Learned estimates of DFT results for possibly hypothetical materials (not simulated directly)

Bi₂IrPtSnSr in Cm, #8 by ML-r²SCAN -> plasma frequency 3.50 eV
Sn₃Y/Al₂O₃ interface by ML-r²SCAN (remark: a learned potential made the glass; this method failed a lab check) -> effective work function 3.87 eV
AlNbO₆Sr₂ in Fm3̄m, #225 by ML-r²SCANh -> static dielectric constant 26.1
GaSb/In₀.₅₆₂₅Ga₀.₄₃₇₅As₀.₆₂₅Sb₀.₃₇₅ (substrate: InP(001)) by ML-HSE06+SOC (remark: this method failed a lab check) -> electron barrier from the first layer into the second -0.72 eV
Si₀.₅₁La₀.₄₉O₁.₁₂₉N₀.₄₁₇ glass by ML-HSE (remark: a learned potential made the glass) -> predicted gap with tail states 4.28 eV
cubic Ge(110) on cubic Ca₂Ta₂O₇(110) by ML-r²SCAN+rVV10 with HSE06 band edges -> valence offset (film less substrate) 2.55 eV
AsLaSeZn in R3̄m, #166 by ML-r²SCAN+rVV10 -> mean electron effective mass 0.32 electron masses
tetragonal NdOCl(001) on rhombohedral KSmS₂(101̄4) by ML-r²SCAN+rVV10 with HSE06 band edges (remark: 4f levels left out) -> valence offset (film less substrate) -1.99 eV